{"compound": "Eu6MoAs4Pt4O14", "space_group": "I-4m2", "method": "ML-HSE06", "estimated bandgap [eV]": 0.0}
{"compound": "Ag2PbTe3", "space_group": "Imm2", "method": "ML-HSE06", "estimated bandgap [eV]": 0.0}
{"compound": "TaNb2WSe8", "space_group": "Imm2", "method": "ML-HSE06", "estimated bandgap [eV]": 0.0}
{"compound": "LiCuGaF6", "space_group": "P-31c", "method": "ML-HSE06", "estimated bandgap [eV]": 4.3}
{"compound": "Cs2HgSiSe4", "space_group": "Fdd2", "method": "ML-HSE06", "estimated bandgap [eV]": 2.9}
{"compound": "MnBO3", "space_group": "R-3", "method": "an ML model of an optimally tuned hybrid", "estimated bandgap [eV]": 1.9}
{"compound": "Al3In3C2N8", "space_group": "P3m1", "method": "ML-HSE06", "estimated bandgap [eV]": 1.4}
{"compound": "Mg3Sb6Se8S4", "space_group": "Pmma", "method": "ML-HSE06", "estimated bandgap [eV]": 1.4}
{"compound": "Na2Hf12O25", "space_group": "P1", "method": "ML-HSE06", "estimated bandgap [eV]": 5.8}
{"compound": "Sr5Hf2Ge2PdO14", "space_group": "P4/m", "method": "ML-HSE06", "estimated bandgap [eV]": 3.4}
{"compound": "BiAlSb2", "space_group": "I-42d", "method": "an ML model of an optimally tuned hybrid with spin-orbit coupling", "estimated bandgap [eV]": 0.5}
{"compound": "Ga11Ag3Se18", "space_group": "R3m", "method": "ML-G0W0 with spin-orbit coupling", "estimated bandgap [eV]": 1.1}